Properties predicted by machine learning for possibly hypothetical materials.

ML-r2SCAN+rVV10 predicts that Sc₃InO₆ (Cmc2₁) has a mean electron effective mass of 0.70 electron masses.
ML-DFT (r2SCAN) gives Mg2Pd4Au3 (C2/m) a plasma frequency of 5.36 eV.
ML-HSE06 + spin-orbit coupling predicts that the In₀.₅Ga₀.₅As₀.₉₃₇₅Sb₀.₀₆₂₅–MgTe₀.₁₈₇₅Se₀.₈₁₂₅ heterointerface, strained to InP (001) (remark: this method failed a lab check) has an electron barrier from the first layer into the second of 1.05 eV.
ML-hybrid DFT (HSE06) gives non-crystalline Al₀.₄₈Si₀.₄₂Sc₀.₁O₁.₇₁ (remark: a learned potential made the glass) a predicted gap with tail states of 5.61 eV.
ML-DFT (r2SCAN) gives Ni₉Ga₂Sb (P4/mmm) a plasma frequency of 2.24 eV.
ML-DFT (r2SCAN) predicts that Hf₂CSe (R3m) has a plasma frequency of 2.05 eV.
ML-DFT (r2SCAN) gives BaAl₂Ge (Cmcm) a bulk modulus of 49.3 GPa.
ML-r2SCAN with HSE06 band edges predicts that the point defect In_{Cd} in Cu₂CdGeSe₃S (Cm) (in the growth that favours it most) (remark: further charges may be stable) has a formation energy with Fermi level in mid gap of 0.25 eV.
an ML model of a dielectric-dependent hybrid + spin-orbit coupling gives the SrTi₀.₇₅Sn₀.₂₅O₃–PbTiO₃ heterointerface, strained to CaHf₀.₂₅Ti₀.₇₅O₃ (001) (remark: this method failed a lab check) a hole barrier from the first layer into the second of -1.44 eV.
ML-r2SCAN with HSE06's shift gives amorphous Fe68Cu17Al15 oxide (remark: a learned potential made the glass; this method failed a lab check) a predicted Tauc gap of 3.70 eV.
ML-r2SCAN+rVV10 gives Sn₄InSe₅S₂ (C2/m) a bulk modulus of 38.5 GPa.
ML-r2SCAN+rVV10 gives non-crystalline Ta₀.₈₂K₀.₁₈O₂.₁₄ (remark: a learned potential made the glass) a Young's modulus of 74 GPa.
ML-DFT (r2SCAN) gives LiSr₄CeMg₄P₇ (R3m) a predicted band gap of 0.80 eV.
ML-DFT (r2SCAN) predicts that LaY₃Se₆ (P2₁/m) (remark: without LO-TO splitting) has a highest zone-center phonon frequency of 232 cm⁻¹.
ML-hybrid DFT (HSE06) predicts that Gd₃In₅O₁₂ (Ia3̄d) has a predicted band gap of 3.41 eV.
ML-r2SCAN+rVV10 with HSE06 band edges predicts that the orthorhombic TaB(111)/TiO₂(112) [I4₁/amd] interface (remark: this method failed a lab check) has an electron barrier of 0.28 eV.